Values estimated by a neural network for real and hypothetical materials (not calculations).

Mn3 Ni12 Ta1 (#229) was studied in ML-r²SCAN, where its cohesion energy calculated with SO coupling equals 4.75 eV/atom.
Within ML-r²SCAN, Co1 Mn2 Ru1 (#44) is found to have a predicted E_gap with SO coupling of 0.00 eV.
Hf6 Ir2 Rh2 Sc1 Ta1 (#26) was studied in ML-r²SCAN, where its Fermi-level density of states equals 0.628 per eV per atom.
In4 Mn5 Pt1 (#111) was studied in ML-r²SCAN, where its N(EF) equals 0.480 per eV per atom.